ML estimates for known or invented materials (not simulated directly).

ML-DFT (r2SCAN) run on HfNi2Ga/silicon(001) contact finished: interface energy = 0.36 J/m²
ML-DFT (r2SCAN) run on Sr5Si3/InGaAs2(001) contact finished: interface energy = -1.06 J/m²
ML-DFT (r2SCAN) run on zirconium monoarsenide/InGaP2(001) contact finished: interface energy = 0.36 J/m²
ML-DFT (r2SCAN) run on PtGa2/4H-SiC(000-1) contact finished: interface energy = 1.59 J/m²
ML-DFT (r2SCAN) run on WIr3/c-BN(110) contact finished: interface energy = 4.45 J/m²
ML-DFT (r2SCAN) run on ZrNi on InAs(001) finished: interface energy = -0.19 J/m²
ML-DFT (r2SCAN) run on V on 3C-SiC(110) finished: interface energy = 1.03 J/m²
ML-DFT (r2SCAN) run on LaZn5/6H-SiC(0001) contact finished: interface energy = 1.76 J/m²